Rough figures, taken from calculations and perturbed at random.

For the LaAlₓSc₁₋ₓO₃ (x = 0.5)/SrZrₓSn₁₋ₓO₃ (x = 0.5) interface on GdScO₃(001) (remark: this method failed a lab check: barrier for electrons), the barrier height for electrons going from LaAl₀.₅Sc₀.₅O₃ to SrZr₀.₅Sn₀.₅O₃ expected from approximate dielectric-dependent hybrid + SOC is about 0.0 eV.
As for the Zn₀.₁₂₅Cd₀.₈₇₅S₀.₆₈₇₅Se₀.₃₁₂₅/ZnₓCd₁₋ₓSe (x = 0.5) interface on InP(001), the barrier height for electrons going from Zn₀.₁₂₅Cd₀.₈₇₅S₀.₆₈₇₅Se₀.₃₁₂₅ to Zn₀.₅Cd₀.₅Se with approximate HSE06 + SOC comes out at about 0.01 eV.
Applied to the InₓGa₁₋ₓSb (x = 0.25)/InₓAl₁₋ₓSb (x = 0.1875) interface on In₀.₁₈₇₅Al₀.₈₁₂₅Sb(001), approximate HSE06 + SOC gives the barrier height for electrons going from In₀.₂₅Ga₀.₇₅Sb to In₀.₁₈₇₅Al₀.₈₁₂₅Sb as 1.02 eV.
The approximate dielectric-dependent hybrid + SOC number for the barrier height for electrons going from β-Ga₂O₃ to β-Al₁.₂₅Ga₀.₇₅O₃ of β-Ga2O3/β-Al1.25Ga0.75O3 on β-Al0.75Ga1.25O3(010) is 1.4 eV.
For the AlₓGa₁₋ₓN (x = 0.75)/AlₓGa₁₋ₓN (x = 0.0625) interface on AlN(0001), the barrier height for electrons going from Al₀.₇₅Ga₀.₂₅N to Al₀.₀₆₂₅Ga₀.₉₃₇₅N expected from approximate HSE06 + SOC is -1.01 eV.
The approximate HSE06 + SOC value of the barrier height for electrons going from Al₀.₅Ga₀.₅P to Al₀.₁₈₇₅Ga₀.₈₁₂₅P₀.₈₇₅Sb₀.₁₂₅ for the AlₓGa₁₋ₓP (x = 0.5)/Al₀.₁₈₇₅Ga₀.₈₁₂₅P₀.₈₇₅Sb₀.₁₂₅ interface on Al₀.₅Ga₀.₅P(001) is about 0.4 eV.
Applied to the In₀.₉₃₇₅Ga₀.₀₆₂₅As₀.₆₈₇₅Sb₀.₃₁₂₅/InₓAl₁₋ₓSb (x = 0.125) interface on InAs₀.₅₆₂₅Sb₀.₄₃₇₅(001) (remark: a layer has next to no gap), approximate HSE06 + SOC gives the barrier height for electrons going from In₀.₉₃₇₅Ga₀.₀₆₂₅As₀.₆₈₇₅Sb₀.₃₁₂₅ to In₀.₁₂₅Al₀.₈₇₅Sb as about 1.54 eV.
We report the approximate HSE06 + SOC barrier height for electrons going from AlSb to Al₀.₁₈₇₅Ga₀.₈₁₂₅Sb for the AlSb/AlₓGa₁₋ₓSb (x = 0.1875) interface on GaSb(001) as about -0.20 eV.
Within approximate HSE06 + SOC, the barrier height for electrons going from InP₀.₆₈₇₅Sb₀.₃₁₂₅ to Al₀.₅Ga₀.₅Sb for the InP₁₋ₓSbₓ (x = 0.3125)/AlₓGa₁₋ₓSb (x = 0.5) interface on GaSb(001) comes to about 1.0 eV.
The approximate HSE06 + SOC data give the barrier height for electrons going from In₀.₂₅Ga₀.₇₅P to Al₀.₀₆₂₅Ga₀.₉₃₇₅As for the InₓGa₁₋ₓP (x = 0.25)/AlₓGa₁₋ₓAs (x = 0.0625) interface on GaAs(001) as -0.27 eV.
Property: barrier height for electrons going from CaZr₀.₅Hf₀.₅O₃ to BaTi₀.₂₅Ge₀.₇₅O₃; system: the CaZrₓHf₁₋ₓO₃ (x = 0.5)/BaTiₓGe₁₋ₓO₃ (x = 0.25) interface on CaZr₀.₅Hf₀.₅O₃(001) (remark: this method failed a lab check: barrier for electrons); approximate dielectric-dependent hybrid + SOC value: -2.80 eV.
